Estimated by a model fitted to DFT

Q: What does surrogate HSE06 give for the potassium–nitrogen complex (K(Zr)–N(O)) in monoclinic zirconia?
A: The pairing energy for (K(Zr)-N(O))′′ formed from K(Zr)′ + N(O)′ (positive if bound) is 1.39 eV.

Q: What does surrogate HSE06 give for the sulfur–titanium complex (S(Si)–Ti(Si)) in 4H-silicon carbide (space group P6₃mc) (remark: shallow levels aren't counted)?
A: The donor level (0/+) above Ev is 2.19 eV.

Q: What does ML-predicted HSE06 give for the hafnium–tungsten complex (Hf(Al)–W(Al)) in theta-alumina?
A: The pairing energy for (Hf(Al)-W(Al))•• formed from Hf(Al)• + W(Al)• (positive if bound) is -0.33 eV.

Task: estimate the ML-estimated HSE06 result for the magnesium–iron complex (Mg(C)–Feᵢ) in cubic diamond (carbon) (remark: shallow levels aren't counted).
Answer: donor level (0/+) above Ev 1.68 eV

Q: What does estimated HSE06 give for the aluminum–germanium complex (Al(Zn)–Ge(Zn)) in zinc-blende ZnTe (remark: shallow levels aren't counted)?
A: The transition level (+/3+) above Ev is 0.53 eV.

Task: estimate the ML-HSE06 result for the selenium–zirconium complex (Se(O)–Zr(Hf)) in ferroelectric orthorhombic hafnium oxide (remark: shallow levels aren't counted).
Answer: transition level (4+/6+) below Ec 5.46 eV

Q: What does estimated HSE06 give for the fluorine–vacancy complex (F(N)–V(N)) in h-boron nitride?
A: The pairing energy for (F(N)-V(N))•• formed from F(N)• + V(N)• (positive if bound) is -0.28 eV.

Q: What does ML-HSE06 give for the lithium–manganese complex (Liᵢ–Mnᵢ) in bixbyite indium oxide (space group Ia3̄) (remark: shallow levels aren't counted)?
A: The transition level (3+/4+) above Ev is 0.95 eV.